Compound & Symmetry & Theory & Predicted band gap [eV] \\
\hline
Ba2ZnGa7 & Amm2 & ML-DFT-r2SCAN & 0.00 \\
C8Li6PtN8 & C2/c & ML-r²SCAN+rVV10 & 3.05 \\